Rough figures, taken from calculations and perturbed at random

The P-vacancy pair (P_Si–V_C) in 4H-SiC was studied in approximate hybrid DFT (HSE06), where its transition level above valence band (+3/+2) equals 0.86 eV.
The Si-vacancy pair (Si_Ga–V_Ga) in GaN was studied in approximate hybrid DFT (HSE06), where its transition level above valence band (-1/-2) equals 1.55 eV.
The Y-Zr pair (Y_La–Zr_La) in hexagonal La2O3 was studied in approximate hybrid DFT (HSE06), where its transition level above valence band (+1/-1) equals 4.95 eV.
Within approximate hybrid DFT (HSE06), the Li-vacancy pair (Li_Al–V_N) in AlN is found to have a transition level above valence band (+1/0) of 1.62 eV.
Within approximate hybrid DFT (HSE06), the Cl-Nb pair (Cl_O–Nb_Zr) in monoclinic ZrO2 is found to have a transition level above valence band (+4/+2) of 0.52 eV.
Within approximate hybrid DFT (HSE06), the N-Zn pair (N_O–Zn_Al) in sapphire (Al2O3) is found to have a transition level above valence band (-1/-2) of 3.69 eV.
Within approximate hybrid DFT (HSE06), the Ge-H pair (Ge_Si–H_i) in low quartz (SiO2) is found to have a transition level above valence band (+1/-1) of 4.87 eV.
Within approximate hybrid DFT (HSE06), As on C's site next to interstitial C in C (Fd-3m) is found to have a transition level above valence band (+1/0) of 1.67 eV.
The W-vacancy pair (W_Hf–V_Hf) in ordered Hf0.5Zr0.5O2 (Pc) (ordered alloy) was studied in approximate hybrid DFT (HSE06) (remark: W_Hf–v_Hf(-4) may not be converged; W_Hf–v_Hf can rearrange into a lower defect; a level of W_Hf–v_Hf may be missing), where its transition level above valence band (-3/-4) equals 3.84 eV.
The In-Si pair (In_Hf–Si_Hf) in monoclinic HfO2 was studied in approximate hybrid DFT (HSE06) (remark: some electrons of In_Hf–Si_Hf(-2) may be the host's own; some electrons of In_Hf–Si_Hf(-3) may be the host's own), where its transition level above valence band (-2/-3) equals 5.87 eV.
The P-P pair (P_S–P_S) in 2H-MoS2 (P63/mmc) was studied in approximate hybrid DFT (HSE06) (remark: P_S–P_S(0) has its parts in two layers; P_S–P_S(-1) has its parts in two layers), where its transition level above valence band (0/-1) equals 0.1 eV.
The F-H pair (F_O–H_i) in cubic Y2O3 (Ia-3) was studied in approximate hybrid DFT (HSE06), where its transition level above valence band (-1/-2) equals 5.32 eV.
Within approximate hybrid DFT (HSE06), N on O's site next to Na on Zn's site in wurtzite ZnO (P63mc) (remark: at or just beyond a band edge in HSE06) is found to have a transition level above valence band (-1/-2) of 2.9 eV.
Within approximate hybrid DFT (HSE06), the Sb-vacancy pair (Sb_Si–V_Si) in zinc-blende Si0.5Ge0.5 (ordered alloy) (remark: Sb_Si–v_Si(+1) can rearrange into a lower defect; Sb_Si–v_Si(0) can rearrange into a lower defect; Sb_Si–v_Si can rearrange into a lower defect) is found to have a transition level above valence band (+1/0) of 0.38 eV.
The B-vacancy pair (B_Si–V_N) in Si2N2O (Cmc21) was studied in approximate hybrid DFT (HSE06) (remark: B_Si–v_N(+2) can rearrange into a lower defect; B_Si–v_N can rearrange into a lower defect), where its transition level above valence band (+2/0) equals 1.02 eV.
The Al-C pair (Al_Ga–C_O) in monoclinic Ga2O3 was studied in approximate hybrid DFT (HSE06), where its transition level above valence band (-1/-2) equals 3.75 eV.